Rough figures, taken from calculations and perturbed at random

1. HfO2 (hafnium oxide) in Pca21, Al-Ta pair (Al_Hf–Ta_Hf): approximate HSE transition level below conduction band (-1/-2) -0.03 eV
2. MgO in Fm-3m, Mg vacancy: approximate HSE transition level below conduction band (+2/+1) 6.54 eV
3. zinc-blende GaAs in F-43m, Cu on Ga's site next to Zn on Ga's site: approximate HSE transition level below conduction band (-2/-3) 0.8 eV